Estimates, from a fitted model

Columns: ML-estimated modulus of elasticity [GPa]; ML-estimated formation enthalpy [eV/atom]; ML-estimated polycrystalline shear modulus [gigapascals]
Ta4.5Ti3.5O0.02: 110 -0.03 39.6
Ta0.33Fe0.22Al0.225Ga0.225: 250 -0.35 98
Ta0.66Mn2.34 (P63/mmc): 240 -0.11 100
Cu0.32Si0.68: 140 -0.01 53
Ga29C2: 80 -0.01 32.9
BiI2: 19 -0.35 7.2
P6Pd3Au: 120 -0.36 44.2
Zr1.7Ni2In1.3: 160 -0.53 61
Ti2Al0.5Ga0.5C: 270 -0.79 114
YLiCl4: 29 -2.45 11.1
Ce2.7Sm0.3Te4: 64 -1.72 25.2
Zr1.17Ti0.83O4: 230 -3.54 88
LaAl0.34Ni4.66: 160 -0.30 59
RhSn3Ti5Sr2: 90 -0.55 36.5
Ti0.36Ta0.43V0.21C0.96N0.04: 502 -0.81 212
Ga3BC3: 210 0.09 87
Zn3Dy3SbO10: 180 -2.74 67
Ba0.92Ni4Sb8.22Sn3.78 (Im-3, cubic): 110 -0.32 43.3
NbB0.0088C0.8712 (Fm-3m): 450 -0.72 187
V8GeC3: 270 -0.51 106
CoNi0.1Si0.9: 260 -0.46 98
Ni0.35Nb0.65B2: 440 -0.59 179
Ti2P8Ba9O: 57 -1.43 22.7
Yb2Se2O7: 110 -2.32 41.8
Be13Sc: 280 -0.19 128
Zr1.5183Fe3.5427Ge2.356Al0.583 (P63/mcm): 210 -0.49 81
P2MnPbO8: 100 -2.17 39.4
Hf1.73Ni2Pb1.27: 160 -0.44 58
Y0.02Sm0.98Al1.05Ge0.96: 130 -0.72 56
Hg3Ti3Ce: 100 -0.28 36.4
Sr0.94Eu0.06: 14 -0.01 5.7
Ti0.1Ta0.9C: 523 -0.76 224